# A fitted model's guesses for real and hypothetical materials

[ML-r2SCAN+rVV10] tetragonal AlIn4AgO8 (P-42m, #111), temperature: 300 K: isotopically pure lattice thermal conductivity = 2.5 W/m·K
[ML-r2SCAN+rVV10] triclinic C19H11NO3 (P-1, #2), temperature: 300 K: isotopically pure lattice thermal conductivity = 1.9 W/m·K
[ML-r2SCAN] KBiMo2O8 (P-3m1), at 300 K: isotopically pure lattice thermal conductivity = 0.9 W/m·K
[ML-r2SCAN+rVV10] Mg6CdGe3Te4Se6 (Pbcm): isotope-pure κph at room temperature, averaged over directions (BTE, r2SCAN) = 2.0 W/m·K
[ML-r2SCAN+rVV10] trigonal VNa2Cl6 (P-3, #147), temperature: 300 K: isotopically pure lattice thermal conductivity = 0.8 W/m·K
[ML-r2SCAN] zinc-blende aluminium antimonide, temperature: 300: isotope-pure κph at room temperature, averaged over directions (BTE, r2SCAN) = 63 W/m·K
[ML-r2SCAN] C4H20B6N2O14 (P-1): isotope-pure κph at room temperature, averaged over directions (BTE, r2SCAN) = 2.1 W/m·K
[ML-r2SCAN] monoclinic PbGe2O4 (P21/c, #14), temperature: 300 K: isotopically pure lattice thermal conductivity = 1.7 W/m·K
[ML-r2SCAN+rVV10] orthorhombic CaCs2Se2 (Ibam, #72), temperature: 300 K: isotopically pure lattice thermal conductivity = 0.7 W/m·K
[ML-r2SCAN+rVV10] monoclinic ZrEr2S5 (C2/m, #12): isotope-pure κph at room temperature, averaged over directions (BTE, r2SCAN) = 5 W/m·K
[ML-r2SCAN] trigonal PbSrTeO6 (P312, #149): isotope-pure κph at room temperature, averaged over directions (BTE, r2SCAN) = 5 W/m·K
[ML-r2SCAN+U] rhombohedral WNiCa2O6 (R3, #146), temperature: 300 K: isotopically pure lattice thermal conductivity = 4 W/m·K
[ML-r2SCAN] Li7TaO6 (R3): isotope-pure κph at room temperature, averaged over directions (BTE, r2SCAN) = 4 W/m·K
[ML-r2SCAN] triclinic Hg2CdO6S (P-1, #2), temperature: 300: isotope-pure κph at room temperature, averaged over directions (BTE, r2SCAN) = 1.3 W/m·K
[ML-r2SCAN+rVV10] monoclinic VTaSiTe4 (P21, #4): isotope-pure κph at room temperature, averaged over directions (BTE, r2SCAN) = 10 W/m·K
[ML-r2SCAN+rVV10] monoclinic CrAuP2Se6 (C2, #5), temperature: 300 K: isotopically pure lattice thermal conductivity = 1.1 W/m·K
[ML-r2SCAN] Y2S3 (C2/c), at 300 K: isotopically pure lattice thermal conductivity = 4 W/m·K
[ML-r2SCAN] rhombohedral CsSbO3 (R-3, #148), temperature: 300: isotope-pure κph at room temperature, averaged over directions (BTE, r2SCAN) = 4 W/m·K
[ML-r2SCAN] monoclinic WPb3O6 (C2/c, #15), temperature: 300 K: isotopically pure lattice thermal conductivity = 0.9 W/m·K
[ML-r2SCAN] rhombohedral AgAsS2O8 (R-3, #148), temperature: 300: isotope-pure κph at room temperature, averaged over directions (BTE, r2SCAN) = 0.9 W/m·K
[ML-r2SCAN] triclinic CdLi12Sb4P2O20 (P1, #1), temperature: 300 K: isotopically pure lattice thermal conductivity = 2.4 W/m·K
[ML-r2SCAN] rhombohedral MoAl3Mg2S8 (R-3m, #166), temperature: 300: isotope-pure κph at room temperature, averaged over directions (BTE, r2SCAN) = 11 W/m·K
[ML-r2SCAN+rVV10] orthorhombic SnSr3Te4 (Cmmm, #65), temperature: 300: isotope-pure κph at room temperature, averaged over directions (BTE, r2SCAN) = 2.4 W/m·K
[ML-r2SCAN] tetragonal Nd2SrO4 (I41/a, #88): isotope-pure κph at room temperature, averaged over directions (BTE, r2SCAN) = 4 W/m·K